Surrogate-model predictions

hexagonal ZrB2(11-20)/tetragonal HfSiS(001) by ML-predicted r2SCAN+rVV10 -> work of separation 1.36 J/m²
hexagonal LaZn5(10-10)/cubic Rb2Se(110) by ML-predicted r2SCAN+rVV10 (remark: this method failed a lab check: work of separation) -> work of separation 0.91 J/m²
hexagonal BeO(10-10)/cubic BaSe(100) by ML-predicted r2SCAN+rVV10 -> work of separation 0.46 J/m²
6H SiC(0001)A/rhombohedral B6P(0001) by ML-predicted r2SCAN+rVV10 -> work of separation 4.29 J/m²
tetragonal Mo5Si3(100)/tetragonal PbF4(001) by ML-predicted r2SCAN+rVV10 (remark: this method failed a lab check: work of separation) -> work of separation 5.17 J/m²
β-Ta2N(11-2-1)/trigonal Ti2O(01-11) by ML-predicted r2SCAN+rVV10 -> work of separation 4.33 J/m²
tetragonal Pb2ZrTiO6(100) [perovskite (110)]/orthorhombic AlInN2(100) [wurtzite (11-20)] by ML-predicted r2SCAN+rVV10 -> work of separation 2.38 J/m²
Ni(111)/rock salt-structured MgO(110) stack by ML-predicted r2SCAN+rVV10 (remark: this method failed a lab check: a work of adhesion's change between two substrates) -> work of separation 1.94 J/m²
hexagonal close-packed Os(0001)/hexagonal Pm(0001) by ML-predicted r2SCAN+rVV10 -> work of separation 3.91 J/m²
Pm-3m TiTc(111) on Fm-3m Na2S(111) by ML-predicted r2SCAN+rVV10 (remark: this method failed a lab check: work of separation) -> work of separation 1.34 J/m²
orthorhombic PdGe(101)/cotunnite-type BaH2(011) by ML-predicted r2SCAN+rVV10 (remark: this method failed a lab check: work of separation) -> work of separation 1.32 J/m²
PuBr3-type DyCl3(001)/cubic SrZrO3(100) by ML-predicted r2SCAN+rVV10 -> work of separation 0.45 J/m²
P63/mmc Be(10-10) on Fm-3m Rb2PtCl6(100) by ML-predicted r2SCAN+rVV10 (remark: this method failed a lab check: work of separation) -> work of separation 0.37 J/m²
La(001)/FeB-structured ZrSi(210) stack by ML-predicted r2SCAN+rVV10 (remark: this method has passed no lab check, and failed one on pairs that react) -> work of separation 2.27 J/m²
Re(0001)/Sn-ended 211 MAX-structured Ti2SnC(0001) stack by ML-predicted r2SCAN+rVV10 (remark: this method has passed no lab check, and failed one on pairs that react) -> work of separation 3.36 J/m²
B2 LiTl(111)/cubic FeNi3(111) by ML-predicted r2SCAN+rVV10 -> work of separation 2.24 J/m²
B2 NdCd(100)/rhombohedral LiPb(10-11) by ML-predicted r2SCAN+rVV10 -> work of separation 1.85 J/m²
cubic Laves phase PrMg2(111)/face-centered cubic Ag(100) by ML-predicted r2SCAN+rVV10 -> work of separation 1.95 J/m²
cubic Mo3Ga(111)/tetragonal LuPO4(100) by ML-predicted r2SCAN+rVV10 (remark: this method failed a lab check: work of separation) -> work of separation 1.29 J/m²
cubic AuZn(110)/tetragonal NbAs(101) by ML-predicted r2SCAN+rVV10 -> work of separation 2.18 J/m²
orthorhombic ZnSb(010)/tetragonal CaHI(001) by ML-predicted r2SCAN+rVV10 -> work of separation 0.15 J/m²
hexagonal Ti(0001)/monoclinic Co2Al9(101) by ML-predicted r2SCAN+rVV10 -> work of separation 3.9 J/m²
D019 Ti3Al(10-10)/α-Ga(100) by ML-predicted r2SCAN+rVV10 -> work of separation 3.04 J/m²
cubic perovskite KMgH3(100)/tetragonal PbTiO3(100) by ML-predicted r2SCAN+rVV10 -> work of separation 0.95 J/m²
cubic Mo3Si(111)/hexagonal Tm(0001) by ML-predicted r2SCAN+rVV10 -> work of separation 3.87 J/m²
hexagonal Mn5Ge3(10-10)/cubic AlAs(110) by ML-predicted r2SCAN+rVV10 (remark: this method failed a lab check: work of separation) -> work of separation 1.34 J/m²
tetragonal Zr2Ni(211)/orthorhombic P(010) by ML-predicted r2SCAN+rVV10 (remark: this method failed a lab check: work of separation) -> work of separation 3.08 J/m²
cubic LaB6(111)/hexagonal Al5C3N(0001) by ML-predicted r2SCAN+rVV10 (remark: this method failed a lab check: work of separation) -> work of separation 0.95 J/m²
hexagonal TaB2(10-11)/cubic CdSe(111)A by ML-predicted r2SCAN+rVV10 (remark: this method failed a lab check: work of separation) -> work of separation 0.92 J/m²
hexagonal NbN(10-10)/tetragonal TiAl(101) by ML-predicted r2SCAN+rVV10 -> work of separation 3.25 J/m²
hexagonal LaZn5(0001)/monoclinic TaSb2(10-1) by ML-predicted r2SCAN+rVV10 -> work of separation 1.72 J/m²
cubic YZn(110)/cubic LuRh2(100) by ML-predicted r2SCAN+rVV10 -> work of separation 3.64 J/m²